compound  theory  remark  density [g cm⁻³]
amorphous Ge–Te–Se (31 at.% Ge, 35 at.% Te and 34 at.% Se)  ML-r²SCAN+rVV10  a learned potential made the glass  4.83